compound & functional & remark & mass density (ρ) [g/cm³] \\
\hline
Si0.79Na0.21O1.27N0.28 glass & ML-r2SCAN+rVV10 & a learned potential made the glass & 2.44 \\
ZrO2–Ta2O5–HfO2 glass (61.3 mol% ZrO2, 15.6 mol% Ta2O5, 23.1 mol% HfO2) & ML-r2SCAN+rVV10 & a learned potential made the glass & 7.04 \\
amorphous Cu82Zr18 & ML-r2SCAN & a learned potential made the glass & 8.36 \\
glassy Fe77B12Ti11 & ML-r2SCAN & a learned potential made the glass & 7.08 \\
SiO2-ZrO2 glass (molar ratio 52:48) & ML-r2SCAN+rVV10 & a learned potential made the glass & 3.69 \\
In2O3–Ga2O3–GeO2–SnO2 glass (40.3 mol% In2O3, 14.7 mol% Ga2O3, 23.3 mol% GeO2, 21.7 mol% SnO2) & ML-r2SCAN+rVV10 & a learned potential made the glass & 6.22 \\
SiO2–Y2O3–Al2O3–B2O3 glass (63.9 mol% SiO2, 18.4 mol% Y2O3, 12.2 mol% Al2O3, 5.4 mol% B2O3) & ML-r2SCAN+rVV10 & a learned potential made the glass & 3.28 \\
amorphous Ga12Ge7Sb12Se69 & ML-r2SCAN+rVV10 & a learned potential made the glass & 4.68 \\